{"compound": "AgFe2I6Cl2", "space_group": "P-1", "method": "ML-r2SCAN+U+rVV10 shifted to the HSE06 gap", "predicted absorption threshold measured from the band-gap energy [eV]": 0.097}
{"compound": "Hf₆AlGa₂Co₆Sb₃", "space_group": "I-42d", "method": "ML-r2SCAN shifted to the HSE06 gap", "predicted absorption threshold measured from the band-gap energy [eV]": 0.181}
{"compound": "Na3La2Ag3F12", "space_group": "Pc", "method": "ML-r2SCAN shifted to the HSE06 gap", "predicted absorption threshold measured from the band-gap energy [eV]": 0.833}
{"compound": "Na₂CaTiSe₄", "space_group": "P2/m", "method": "ML-r2SCAN+rVV10 shifted to the HSE06 gap", "predicted absorption threshold measured from the band-gap energy [eV]": 0.101}
{"compound": "Sr2MgO2(CO3)", "space_group": "I4/m", "method": "ML-r2SCAN shifted to the HSE06 gap", "predicted absorption threshold measured from the band-gap energy [eV]": 0.673}
{"compound": "C₂₂H₁₂Br₂", "space_group": "P2₁/c", "method": "ML-r2SCAN+rVV10 shifted to the HSE06 gap", "predicted absorption threshold measured from the band-gap energy [eV]": 0.044}
{"compound": "Ni₃SnO₄", "space_group": "C2", "method": "ML-r2SCAN shifted to the HSE06 gap", "predicted absorption threshold measured from the band-gap energy [eV]": 0.207}
{"compound": "Cd2(VO4)(OH)", "space_group": "P-1", "method": "ML-r2SCAN shifted to the HSE06 gap", "predicted absorption threshold measured from the band-gap energy [eV]": 0.220}